Approximate values from a learned model for materials that may not exist (not simulated directly):

[ML-DFT (r2SCAN)] crystalline Os₃Ru in contact with a-ZrO₂, with 2 interfacial O atoms per nm² (remark: a learned potential made the glass): work of separation with slabs frozen at the interface geometry = 1.90 J/m^2
[ML-DFT (r2SCAN)] crystalline Ni₃Al in contact with a-ZrO₂ (remark: a learned potential made the glass): work of separation with slabs frozen at the interface geometry = 1.83 J/m^2
[ML-DFT (r2SCAN)] Au₃Ti in contact with a-ZrO₂ (remark: a learned potential made the glass): work of separation with slabs frozen at the interface geometry = 2.09 J/m^2
[ML-DFT (r2SCAN)] W₃Os in contact with a-HfO₂, with 4.5 interfacial O atoms per nm² (remark: a learned potential made the glass): work of separation with slabs frozen at the interface geometry = 3.23 J/m^2
[ML-DFT (r2SCAN)] crystalline MoVN₂ in contact with a-ZrO₂, with 4.5 interfacial O atoms per nm² (remark: a learned potential made the glass): work of separation with slabs frozen at the interface geometry = 3.80 J/m^2
[ML-DFT (r2SCAN)] TaLa in contact with a-Al₂O₃ (remark: a learned potential made the glass): work of separation with slabs frozen at the interface geometry = 2.65 J/m^2
[ML-DFT (r2SCAN)] Ti3Hf on amorphous Al2O3 (remark: a learned potential made the glass): work of separation with slabs frozen at the interface geometry = 4.08 J/m^2
[ML-DFT (r2SCAN)] crystalline Al₃Zr in contact with a-HfO₂ (remark: a learned potential made the glass): work of separation with slabs frozen at the interface geometry = 2.10 J/m^2
[ML-DFT (r2SCAN)] Ir₃Lu in contact with a-HfO₂ (remark: a learned potential made the glass): work of separation with slabs frozen at the interface geometry = 3.26 J/m^2
[ML-DFT (r2SCAN)] RuW on amorphous HfSiO4 (remark: a learned potential made the glass): work of separation with slabs frozen at the interface geometry = 1.39 J/m^2
[ML-DFT (r2SCAN)] RhW in contact with a-ZrO₂ (remark: a learned potential made the glass): work of separation with slabs frozen at the interface geometry = 2.54 J/m^2
[ML-DFT (r2SCAN)] Rh₃Sn in contact with a-Al₂O₃ (remark: a learned potential made the glass): work of separation with slabs frozen at the interface geometry = 0.81 J/m^2
[ML-DFT (r2SCAN)] Mn₃Ir in contact with a-Al₂O₃ (remark: a learned potential made the glass): work of separation with slabs frozen at the interface geometry = 1.96 J/m^2
[ML-DFT (r2SCAN)] Ga3Zr on amorphous HfO2 (remark: a learned potential made the glass): work of separation with slabs frozen at the interface geometry = 1.15 J/m^2
[ML-DFT (r2SCAN)] largely disordered Sc₃Ag in contact with a-Al₂O₃, with 4.5 interfacial O atoms per nm² (remark: a learned potential made the glass): work of separation with slabs frozen at the interface geometry = 3.64 J/m^2
[ML-DFT (r2SCAN)] crystalline NbTiN2 on amorphous HfSiO4 (remark: a learned potential made the glass): work of separation with slabs frozen at the interface geometry = 1.06 J/m^2